{"compound": "Pnma Nb2C(100) on I4/mcm Hf2Ge(101)", "method": "ML-r2SCAN+rVV10", "remark": "this method failed a lab check", "work of separation [J/m²]": 4.19}
{"compound": "film of Cr(110) on KN3(112)", "method": "ML-r2SCAN+rVV10", "remark": "this method failed a lab check", "work of separation [J/m²]": 1.27}
{"compound": "film of tetragonal BaTiO3(110) on cubic ZrO2(111)", "method": "ML-r2SCAN+rVV10", "remark": "this method failed a lab check", "work of separation [J/m²]": 1.54}
{"compound": "Amm2 SrNb6O16(010) on P42/mnm ZnSb2O6(100)", "method": "ML-r2SCAN+rVV10", "remark": "this method failed a lab check", "work of separation [J/m²]": 1.57}
{"compound": "film of MnPt(110) on Pd4S(110)", "method": "ML-r2SCAN+rVV10", "remark": "this method failed a lab check", "work of separation [J/m²]": 3.73}
{"compound": "film of VN(100) on ZrSi2(021)", "method": "ML-r2SCAN+rVV10", "remark": "this method failed a lab check", "work of separation [J/m²]": 1.53}
{"compound": "film of V2O5(001) on LaZn(100)", "method": "ML-r2SCAN+rVV10", "remark": "this method failed a lab check", "work of separation [J/m²]": 4.62}
{"compound": "R-3m KNdS2(10-14) on R-3c Al2O3(0001)", "method": "ML-r2SCAN+rVV10", "remark": "this method failed a lab check", "work of separation [J/m²]": 1.29}
{"compound": "film of Al(100) on CdTe(110)", "method": "ML-r2SCAN+rVV10", "remark": "this method failed a lab check", "work of separation [J/m²]": 0.57}
{"compound": "film of tetragonal GeO2(100) on GaS(0001)", "method": "ML-r2SCAN+rVV10", "remark": "this method failed a lab check", "work of separation [J/m²]": 0.25}
{"compound": "film of IrO2(100) on Ta2Se(001)", "method": "ML-r2SCAN+rVV10", "remark": "this method failed a lab check", "work of separation [J/m²]": 0.94}
{"compound": "film of Cu3Sn(100) on Cu(110), lattice match 3", "method": "ML-r2SCAN+rVV10", "remark": "this method failed a lab check", "work of separation [J/m²]": 2.81}
{"compound": "film of LaPt2(111) on Mo5Si3(101), lattice match 2", "method": "ML-r2SCAN+rVV10", "remark": "this method failed a lab check", "work of separation [J/m²]": 3.39}
{"compound": "film of rhombohedral GeTe(11-20) on tetragonal PbTiO3(100)", "method": "ML-r2SCAN+rVV10", "remark": "this method failed a lab check", "work of separation [J/m²]": 0.47}
{"compound": "film of MoC(11-20) on TiAlN2(001) [rock salt (100)]", "method": "ML-r2SCAN+rVV10", "remark": "this method failed a lab check", "work of separation [J/m²]": 3.82}
{"compound": "P42/mnm TaO2(100) on P21/c Ba2Bi2O5(100)", "method": "ML-r2SCAN+rVV10", "remark": "this method failed a lab check", "work of separation [J/m²]": 1.37}
{"compound": "film of CoSi2(111) on CuAl(10-1)", "method": "ML-r2SCAN+rVV10", "remark": "this method failed a lab check", "work of separation [J/m²]": 2.64}
{"compound": "film of CaZn2P2(0001) on AgInTe2(110)", "method": "ML-r2SCAN+rVV10", "remark": "this method failed a lab check", "work of separation [J/m²]": 0.48}
{"compound": "film of Ca2AsI(10-14) on Ta(110)", "method": "ML-r2SCAN+rVV10", "remark": "this method failed a lab check", "work of separation [J/m²]": 1.60}
{"compound": "film of MoSi2(101) on ZrSi2(010), lattice match 2", "method": "ML-r2SCAN+rVV10", "remark": "this method failed a lab check", "work of separation [J/m²]": 3.32}
{"compound": "P4/nmm Bi2OS2(001) on F-43m GaSb(111)A, fit 2", "method": "ML-r2SCAN+rVV10", "remark": "this method failed a lab check", "work of separation [J/m²]": 0.53}
{"compound": "film of V3B2(110) on Ta(111)", "method": "ML-r2SCAN+rVV10", "remark": "this method failed a lab check", "work of separation [J/m²]": 5.08}
{"compound": "film of SnSe2(0001) on BaMg2Bi2(0001)", "method": "ML-r2SCAN+rVV10", "remark": "this method failed a lab check", "work of separation [J/m²]": 0.58}
{"compound": "film of Rh(111) on tetragonal ZrO2(100)", "method": "ML-r2SCAN+rVV10", "remark": "this method failed a lab check", "work of separation [J/m²]": 1.68}